Estimates, from a fitted model

Columns: ML-estimated static dielectric constant; ML-estimated thermal conductivity [W/m·K]; ML-estimated band gap [eV]; ML-estimated bulk modulus [GPa]
Ni₃SeO₆: 9 5.7 3.02 152
V₀.₈₄Mo₀.₁₆O₂: 27 2.8 0.75 144
BaGaBiO4: 17 1.5 3.29 59
ZnFeAsO5: 11 4.3 2.31 104
SrTiPbO₅: 49 2.0 2.59 119
K₆MnNb₃F₂₃: 7.5 1.3 3.88 28.5
Gd₃Ta₃Ti₅FeO₂₃: 36 2.0 2.43 175
Li₂AsI₃O₁₁: 10 1.0 3.87 35.2